ML-r2SCAN predicts that NbZrFe₃ (space group No. 63) has an enthalpy of formation of 0.02 eV per atom.